Surrogate-model predictions

zinc-blende InP (F-43m), nearest-neighbour pair of P substituting for In and Ga substituting for P by estimated HSE06 (remark: shallow levels aren't counted) → +2/+1 transition level relative to the CBM (downward) 1.05 eV
HfZrO4 (Pc), W-on-Zr substitution with substitutional Sr on the Zr site as its nearest neighbour, an ordered alloy by estimated HSE06 (remark: shallow levels aren't counted) → -4/-5 level below the conduction band minimum 0.28 eV
sinoite (Si2N2O), C on N's site next to Na on Si's site by ML-HSE06 (remark: shallow levels aren't counted) → CBM-referenced depth of ε(+2/+1) 5.76 eV
α-quartz SiO2, Sb occupying one Si site as a nearest neighbour of an extra Na atom between lattice sites by ML-predicted HSE06 (remark: shallow levels aren't counted) → transition level below conduction band (0/-2) 0.7 eV
hafnon, HfSiO4, Nb at a site normally held by Si and Sb on the Hf sublattice on neighbouring sites by estimated HSE06 (remark: shallow levels aren't counted) → -2/-3 thermodynamic level below the CBM 0.59 eV
C (Fd-3m), O_C-Se_C complex by estimated HSE06 (remark: shallow levels aren't counted) → +1/0 transition level relative to the CBM (downward) 3.03 eV
wurtzite AlN, nearest-neighbour pair of one As atom in place of a host N atom and Ti occupying one Al site by surrogate HSE06 (remark: shallow levels aren't counted) → transition level below conduction band (+2/+1) 5.06 eV
wurtzite GaN, scandium replacing a gallium atom paired with a carbon atom at an interstitial site by ML-HSE06 (remark: shallow levels aren't counted) → E_C − ε(+2/+1) 2.07 eV